Estimates, from a fitted model

Columns: ML-estimated melting point [K]; ML-estimated heat of formation [eV/atom]; ML-estimated Debye temperature [K]; ML-estimated volume per atom [Å³]
Ce1 K1 Te2, 1484 -1.7 166 38
Tl5Cu3 (I4/mcm), 611 0.07 135 21
Br1 Cl1 Sr1, 1027 -2.7 213 29
Sr1 V3, 1307 0.18 236 20
H4 In1 Na1 (No. 88), 395 -0.02 236 14.1
Cd2 F1 P1, 1116 -1.0 246 19.2
Sr4Sb3, 1719 -1.1 194 35
Ge3 Hf1, 1388 -0.43 356 17.7
thallium manganese chloride, 780 -1.4 194 25
ClF5, 163 -0.71 184 15.0
I6 Na3 Tb1, 819 -1.5 127 39
Li1 Zn3, 859 -0.20 371 14.7
AlCs2F6Li, 948 -3.5 262 16.5
AgHg2AlO4, 1126 -1.3 210 14.3
Bi2 Cr3 S2, 1175 -0.42 203 20
K3LaCl6 (Fm-3m), 971 -2.4 192 33
Li3Tl4Re3W2O20, 925 -1.8 200 15.7
Ni0.93S0.94O0.06, 1364 -0.52 381 13.9
Ge1 In1, 471 0.03 196 25
Ag1 Au2 Ce3, 1358 -0.59 153 26
Bi1 Br2 Cl3 H2, 404 -0.67 138 24
Ge1 Na3 S3, 963 -1.1 285 23
Co1 Lu1, 1609 -0.27 276 17.8
HfCo3, 1681 -0.31 322 12.9